Estimates only: a machine-learned model predicted what each named method would give, and no value below is a calculation or measurement. Some random noise has been added.

System: Mg on Si's site next to P on Si's site in diamond cubic Si (Fd-3m); functional: estimated DFT-HSE06; E_bind (isolated defects minus complex) for neutral defects: about 2.2 eV.
Result for sulfur at a substitutional site paired with an interstitial nickel atom in α-germanium, estimated DFT-HSE06 level, pairing energy (neutral defects, isolated defects minus complex): about 1.2 eV.
Property: binding energy (positive if they attract) (between neutral defects); system: the (Bi_Si + Zr_i) complex in Si-I; estimated DFT-HSE06 value: 0.29 eV.
The entry for the Ag–O complex (Ag_Si–O_i) in Si-I records the estimated DFT-HSE06 binding energy (positive if they attract) (between neutral defects) as 0.6 eV.
In estimated DFT-HSE06, the interstitial detachment energy (cost of moving the added interstitial far from the cluster, all species neutral) associated with diamond-cubic Ge (Fd-3m) containing the H_i defect attached to the Se4V cluster is 0.6 eV.
